# Learned estimates of DFT results

KBa$_2$ReO$_6$ (#14); ML-DFT-HSE06; predicted band gap 3.54 eV
NiPtCr$_2$O$_6$ (#146), (0001) surface; ML-r2SCAN+U; ionization energy 5.18 eV
monolayer WS2 on PdBi2; ML-r2SCAN+rVV10; unrelaxed interfacial cleavage energy 0.34 J m⁻²
SrGa$_2$Se$_4$ (#66); ML-DFT-r2SCAN; lattice contribution to the thermal conductivity at room temperature (directional average, single isotope per element, r2SCAN + BTE) 2.56 W/m-K